According to ML-r2SCAN meta-GGA, Cr$_6$KTe$_8$ (Pmmm, #47) has an ε$_2$^inter(1.5 eV) of 6.7. According to ML-rev-vdW-DF2, AuCu$_2$Al$_3$Se$_6$ (C2/c, #15) has a net spin moment of 0.000 μB per atom. At the ML-r2SCAN meta-GGA level, Ag$_2$Pt$_9$Nb (Pmmm, #47) shows a real part of the dielectric function at 633 nm of -12.2. According to ML-r2SCAN meta-GGA, Cr$_6$AsTe$_3$Se$_2$ (C2/m, #12) has a real part of the dielectric function at 633 nm of 4.3. According to ML-r2SCAN meta-GGA, Rh$_2$ZrCa (P4/mmm, #123) has a reflectance at a wavelength of 550 nm of 43.9 %. At the ML-r2SCAN meta-GGA level, Zn$_3$CuCa$_2$ (Fmmm, #69) shows an unscreened Drude plasma frequency ħω_p of 5.80 eV. According to ML-r2SCAN + SOC, TlHgCrCl₆ (P1̄) has a r2SCAN-calculated gap including spin-orbit effects of 2.10 eV. According to ML-r2SCAN+U, Cu$_2$As$_2$O$_7$ (P1, #1) has a predicted band gap volume deformation potential of 2.64 eV. According to ML-HSE06 hybrid DFT, CaCd4Te5 (R3m) has a predicted band gap with SOC of 1.55 eV. At the ML-r2SCAN meta-GGA level, Au$_2$MgO$_6$ (P4$_2$/mnm, #136) (temp. 300 K) shows a κ$_{lat}$ (grain size 100 nm) of 11.7 W m⁻¹ K⁻¹. At the ML-r2SCAN meta-GGA level, LiP3H2 (P21/c) shows an effective electron mass in the c direction of 0.68 m_0. According to ML-r2SCAN+rVV10, Eu$_2$SrSbBr$_3$ (P4/mmm, #123) has a modulus of the electron spin polarization P(E$_F$) of 91.7 %.